Rough figures, taken from calculations and perturbed at random.

If you need the p-type barrier height for Pnma Ni<sub>2</sub>Si(100) deposited on Pnma GeSe(100) (remark: this method failed a lab check: a barrier's change between two metals on one substrate), approximate r2SCAN+rVV10 with HSE06 band edges gives 0.3 eV.
For a system consisting of vanadium interstitial migration in bixbyite yttrium sesquioxide (Ia-3, +2 charge state, unpaired electrons: 3), the approximate hybrid DFT (HSE06) migration barrier in all three dimensions is 2.1 eV.
[approximate r2SCAN+rVV10] The work of separation for P6/mmm SrPd<sub>5</sub>(10-10) on a Fm-3m RbBr(100) substrate (remark: this method failed a lab check: work of separation) is about 0.3 J m-2.
Turning to As on a lattice site next to S on a lattice site (As<sub>C</sub>–S<sub>C</sub>) in diamond (carbon) (remark: As_C–S_C(+3) may not be converged), the approximate DFT (r2SCAN) lowest energy found at a separation of 3.56 Å relative to the nearest-neighbor pair (charge state +3) amounts to about -2.14 eV.
For the work of separation for I4<sub>1</sub>/amd Mo<sub>2</sub>N(100) on a Fm-3m K<sub>2</sub>Se(110) substrate (remark: this method failed a lab check: work of separation), the approximate r2SCAN+rVV10 value is 0.90 J m-2.
The entry for a Σ5(210) grain boundary in Cu, second form, with S in hole 2 records the approximate DFT (r2SCAN) ΔE<sub>seg</sub> per defect as about -1.05 eV.
The approximate DFT (r2SCAN) result for the lowest energy found at a separation of 4.54 Å relative to the nearest-neighbor pair (charge state +3) of a substitutional Al impurity at the Ga site next to a vacancy on the N sublattice (Al<sub>Ga</sub>–V<sub>N</sub>) in alpha-gallium mononitride is about -0.25 eV.
Question: For Cmcm TiSi<sub>2</sub>(010) on an I-42d CuAlTe<sub>2</sub>(110) substrate (remark: this method failed a lab check: work of separation), what is the work of separation in approximate r2SCAN+rVV10? Answer: about 1.54 J m-2.
